KNaB2Cl8 in R-3m, No. 166; ML-r2SCAN+rVV10 shifted to the HSE06 gap; direct absorption edge (α = 10 μm⁻¹) 7.75 eV
SrCrHf4O10 in P4/ncc; ML-r2SCAN+U; energy distance to the next-lowest conduction band with the same spin orientation 0.06 eV